README: all listed values are machine-learned estimates of what the stated method would give and should not be cited as calculations or measurements. Some random noise has been added.

As for a single Ti interstitial adjacent to the Bi_O substitutional defect in TiO2 (I41/amd), the neutral-state binding energy with estimated HSE06 comes out at 1.96 eV.
In estimated HSE06, the defect-pair binding energy (all species neutral, positive for attraction) associated with the 1NN complex of Sc on the Zn sublattice with Nb on the Zn sublattice in ZnO is -0.21 eV.
[estimated HSE06] The binding energy (neutral pair relative to its separate neutral parts, positive if bound) for an interstitial Co atom and a single Sc interstitial in adjacent positions in the wurtzite GaN lattice is 1.92 eV.
With estimated HSE06, the pair binding strength (energy by which the neutral pair lies below its separate neutral constituents) for the 1NN complex of the Ag-on-Hf substitution with P occupying one O site in monoclinic HfO2 is 3.66 eV.
Using estimated HSE06, we find that the defect binding energy (pair and separate parts all uncharged, positive means bound) for Cd on the Zn sublattice paired with Mo occupying one Zn site at nearest-neighbour distance in ZnO (P63mc) is about 0.91 eV.
The estimated HSE06 functional places the pair stabilization energy (energy saved by combining two neutral defects into a neutral complex) for the 1NN complex of the Si-on-N substitution with a single Se atom replacing N in BN (F-43m) at about 4.15 eV.
